Rough figures, taken from calculations and perturbed at random

- HfO2 in Pca21, N on O's site next to a vacancy of O: approximate HSE06 (remark: a level of N_O–v_O may be missing) binding energy (positive if they attract) (N_O(-1) + v_O(-2) → N_O–v_O(-3)) -0.28 eV